Properties predicted by machine learning for possibly hypothetical materials:

amorphous Sb69Sr20Mg11 oxide | an ML model of a learned potential | density: 4.42 g/cm³
FrSr₃FeCu₉Si₃O₂₀ (space group No. 4), neutral O vacancy (V_O), O-rich growth conditions | ML-r2SCAN+U | formation energy: 2.47 eV
amorphous Ti45Si28Se27 oxynitride with 24% N | an ML model of a learned potential | density: 3.71 g/cm³
a-ZrO₂–IrC interface | ML-r2SCAN (remark: a learned potential made the glass; this method failed a lab check) | effective work function: 4.47 eV
GeS₂ (space group No. 137), B atom occupying a Ge lattice site (B_Ge) | ML-DD-RSH-CAM (remark: further charges may be stable) | transition level above valence band (0/-1): 0.99 eV
BiScO3/SrHfO3 on SrTiO3(001) | an ML model of a dielectric-dependent hybrid+SOC (remark: this method failed a lab check) | hole barrier from the first layer into the second: 1.35 eV
Ta7Os18W3 (space group C2/m) | ML-r2SCAN | formation energy: -0.25 eV per atom
PrCoSi (space group No. 129) | ML-r2SCAN, quasi-harmonic to first order | mean linear thermal expansion at 300 K by r2SCAN: 10.1 10⁻⁶/K